CrMg<sub>6</sub>Mo<sub>2</sub>N<sub>10</sub> (C2, #5) was studied in ML-DFT (r2SCAN), where its electron band mass equals 3.0 m₀.

AlHf<sub>2</sub>Sn(012) surface (P2<sub>1</sub>/m, #11) was studied in ML-DFT (r2SCAN), where its work function φ equals 4.36 eV.

Ca<sub>2</sub>GaGe (P2/m, #10) was studied in ML-DFT (r2SCAN), where its bulk modulus B<sub>0</sub> equals 45.2 GPa.

Within ML-DFT (r2SCAN), the (001) surface of Ni5Ta11O32 (Cmmm) is found to have a surface energy σ of 1.30 J m⁻².